Surrogate-model predictions

Compound  Symmetry  Case  Method  Remark  Result
InGaZnO4  P2/m  B on Zn's site next to Be on Zn's site, an ordered alloy  estimated HSE06  shallow levels aren't counted  transition level above valence band (+2/+1) 0.21 eV
monoclinic Ga2O3  -  N–H defect pair (N_i–H_i)  surrogate HSE06  -  binding energy (positive if they attract) (H_i(+1) + N_i(+2) → H_i–N_i(+3)) -0.53 eV
Y2O3  Ia-3  S migration by the vacancy mechanism, bixbyite, on O's site, paired with a vacancy of O, charge 0  ML-r2SCAN  -  migration barrier 2.95 eV
ZnTe  F-43m  As migration by the interstitial mechanism, zinc-blende, charge +1  ML-r2SCAN  -  migration barrier 0.47 eV